Wherever a method is named below, the value is a machine-learned estimate of what it would give, not a calculation or measurement. Some random noise has been added.

For Co at an interstitial site at the IrGe (MnP type)/Ge(110) interface (remark: an idealized interface), ML-estimated r2SCAN gives the bulk-to-interface transfer energy (dopant energy at the best interface site minus that in the semiconductor) as -2.0 eV.
ML-estimated r2SCAN puts the bulk-to-interface segregation energy for S occupying one Si site where NbGe2 meets Si(110) (remark: an idealized interface) at -2.3 eV.
We consider interstitial Cr located at the Si(111)/Y boundary (remark: an idealized interface), for which the ML-estimated r2SCAN interface segregation energy (referenced to the dopant inside the semiconductor, negative if the best interface site attracts it) is about -1.1 eV.
Density functional theory with ML-estimated r2SCAN puts the dopant segregation energy (best interface site relative to the semiconductor interior, negative if the interface is preferred) for an interstitial Co atom at the interface of CoSi (FeSi type) on SiGe(001) (remark: an idealized interface) at -2.64 eV.
The entry for one vanadium atom in an interstitial position located at the Si(110)/ScGa3 boundary (remark: an idealized interface) records the ML-estimated r2SCAN segregation energy (final minus initial energy as the dopant leaves the semiconductor interior for the best interface site) as -1.56 eV.
As for the Se-on-Ge substitution located at the Ge(001)/MoNi4 boundary (remark: an idealized interface), the segregation energy (negative when the best interface site is more stable than a site inside the semiconductor) with ML-estimated r2SCAN comes out at -1.71 eV.
The ML-estimated r2SCAN functional places the bulk-to-interface segregation energy for the Ni interstitial where Mg (hcp) meets Si(001) (remark: an idealized interface) at -1.1 eV.
For reference, the ML-estimated r2SCAN interface segregation energy (lowest-energy interface site minus semiconductor bulk site) for B substituting for Si at the interface of K on Si(111) (remark: an idealized interface) is -0.51 eV.
The ML-estimated r2SCAN value of the bulk-to-interface transfer energy (dopant energy at the best interface site minus that in the semiconductor) for Al on the Si sublattice placed at the NiSi2 (fluorite type)-on-SiGe(001) interface (remark: an idealized interface) is -1.4 eV.
Note that the ML-estimated r2SCAN dopant segregation energy for the Cu_i defect in the interfacial region of Cd/Si(001) (remark: an idealized interface) is -1.3 eV.
The energy of segregation (dopant at the optimal interface site minus dopant in the semiconductor) that ML-estimated r2SCAN assigns to P on the Ge sublattice at the plane of contact between Tl and Ge(110) (remark: an idealized interface) is -1.3 eV.
Density functional theory with ML-estimated r2SCAN puts the segregation energy (energy change on moving the dopant from inside the semiconductor to its most stable interface site) for an extra Zr atom between lattice sites at an interface site in the Ta2B/Si(111) stack (remark: an idealized interface) at -3.09 eV.
What does ML-estimated r2SCAN give for the dopant segregation energy (best interface site relative to the semiconductor interior, negative if the interface is preferred) of a single Ag interstitial located at the Si(001)/CoAl boundary (remark: an idealized interface)? -2.26 eV.
Applied to a single Sb atom replacing Si at the interface between amorphous SnO2 and Si(001) (remark: an idealized interface; a learned potential made the glass), ML-estimated r2SCAN gives the interfacial dopant segregation energy as about -0.7 eV.
If ML-estimated r2SCAN is used for one Cl atom in an interstitial position at the SiGe(110) face beneath a layer of Ca (fcc) (remark: an idealized interface), the resulting dopant segregation energy (best interface site relative to the semiconductor interior, negative if the interface is preferred) is -6.1 eV.
With exchange and correlation described by ML-estimated r2SCAN, the interface segregation energy (referenced to the dopant inside the semiconductor, negative if the best interface site attracts it) for Pd at an interstitial site at the interface of Si(001) with an overlayer of amorphous Ga0.7La0.3O1.5 (remark: an idealized interface; a learned potential made the glass) is about -0.4 eV.
The segregation energy per dopant atom obtained with ML-estimated r2SCAN for one Ta atom in an interstitial position sitting between the Ta2C (relaxed from COD 8101059) film and the Si(001) surface (remark: an idealized interface) is -1.9 eV.
